Compound & Symmetry & Method & Result \\
\hline
Ca$_{16}$PtS$_{15}$ & Im-3m & ML-r2SCAN & mean sound speed 4.16 km/s \\
Mn$_6$Cr$_5$Pd & Immm & ML-r2SCAN & spin polarisation of current 47 % \\